ML-r2SCAN gives Zr10Al5Si9P3 [P4/mmm] a predicted band gap of 0.00 eV.